Approximate values from a learned model for possibly hypothetical materials:

compound & symmetry & system & theory & CBM effective mass [m_0] \\
\hline
CoSnF6 & R-3 & - & ML-r2SCAN+U & 0.6 \\
manganese iron rhenium oxide (MnFeRe$_2$O$_{10}$) & P$\bar{4}$m2 & - & ML-r2SCAN+U & 4 \\
Mg(ClO3)2·6H2O & P21/c & - & ML-r2SCAN+rVV10 & 4 \\
calcium zinc oxide (Ca$_3$ZnO$_4$) & Pmn2$_1$ & - & ML-r2SCAN & 0.5 \\
ordered Sr$_{0.5}$Ca$_{1.5}$La$_2$MgO$_6$ & C2/m & - & ML-r2SCAN & 1.0 \\
Cr5Ga2Fe5Co3Se8S12 & P4122 & - & ML-r2SCAN+U & 4 \\
ordered Cd$_{0.5}$Hg$_{0.5}$BeO$_2$ & Pc & carriers: electrons & ML-HSE06 with spin-orbit coupling where it matters, over all directions & 0.3 \\
calcium zirconium tin nitride (Ca$_2$ZrSnN$_4$) & R$\bar{3}$m & - & ML-r2SCAN+rVV10 & 0.5 \\